Output of a DFT surrogate for real and hypothetical materials (not simulated directly):

WFe2Co6Ga3 (P4/mmm)
functional: ML-r2SCAN
plasma frequency: 3.2 eV